Machine-learning estimates, not calculations

When Fd-3m Ge(110) on P-3m1 Ba3MgNb2O9(11-20) is calculated with ML-r2SCAN+rVV10, the ideal work of separation (W_sep) is 1.08 J m⁻².
We ran ML-r2SCAN+rVV10 on PrPt2(110) grown on YScO3(001) (remark: this method failed a lab check: work of separation) and found that its ideal work of separation (W_sep) is 1.95 J m⁻².
When FePd(001) grown on ThTe(111) is calculated with ML-r2SCAN+rVV10, the ideal work of separation (W_sep) is 3.3 J m⁻².
When I41/amd Sn(100) on Pnma SrSnO3(010) is calculated with ML-r2SCAN+rVV10 (remark: this method failed a lab check: work of separation), the ideal work of separation (W_sep) is 1.1 J m⁻².
We ran ML-r2SCAN+rVV10 on YPt3(100) grown on WSi2(101) and found that its ideal work of separation (W_sep) is 4.45 J m⁻².
We ran ML-r2SCAN+rVV10 on P63/mmc Os(10-10) on Fm-3m PbSe(100) (remark: this method failed a lab check: work of separation) and found that its ideal work of separation (W_sep) is 2.19 J m⁻².
When CuAl2(110) grown on Na3As(0001) is calculated with ML-r2SCAN+rVV10 (remark: this method failed a lab check: work of separation), the ideal work of separation (W_sep) is 1.16 J m⁻².
When ZrSi2(001) grown on MgTe(10-10) is calculated with ML-r2SCAN+rVV10 (remark: this method failed a lab check: work of separation), the ideal work of separation (W_sep) is 0.84 J m⁻².